# Values estimated by a neural network for possibly hypothetical materials (not calculations)

Ba4OSe3 (Pmm2, #25) | ML-r²SCAN+rVV10 | conduction-band effective mass 0.5 m0